Machine-learning estimates, not calculations

At the ML-r2SCAN level, Mn on Ga moving with a neighbouring V_Ga carrying total charge -2 in GaN (wurtzite) shows a migration energy of 2.32 eV.
At the estimated r2SCAN level, the Hf_Ir-V_Ir pair in fcc Ir shows an energy barrier for diffusion (excluding formation) of 2.56 eV.
According to estimated HSE06, P_int carrying total charge +3 in YOF (R-3m) (rhombohedral) has a migration barrier of 1.49 eV.
According to estimated r2SCAN, interstitially diffusing Pd with charge 0 in In2O3 (bixbyite) has an activation energy for migration of 0.75 eV.
According to estimated r2SCAN, Br_Si with a neighbouring V_Si in TiSi2 (C54) has a kinetic barrier to long-range diffusion of 1.11 eV.
At the estimated HSE06 level, Sb migration by the interstitial mechanism in SiO2 (P3221) (α-quartz, charge 0) shows a migration barrier of 0.62 eV.
According to ML-r2SCAN, N interstitial with charge 0 in BAs (zinc-blende) has a migration barrier of 1.66 eV.
According to ML-HSE06, W atom at an interstitial site, q = +3 in zinc-blende GaP has a rate-limiting migration barrier of 1.77 eV.
At the ML-estimated r2SCAN level, vacancy-mediated Ge_Mg (V_Mg partner), q = 0 in rock-salt MgO shows a migration barrier of 2.56 eV.
At the surrogate r2SCAN level, Lu atom at an interstitial site carrying total charge +3 in fluorite CaF2 shows a migration barrier of 2.93 eV.
According to estimated r2SCAN, diffusing S interstitials carrying total charge +2 in LiTaO3 (R3c) (rhombohedral) has a long-range migration barrier of 1.38 eV.
At the ML-HSE06 level, the Al interstitial with charge +1 in zircon, ZrSiO4 shows a hopping barrier for long-range diffusion of 1.28 eV.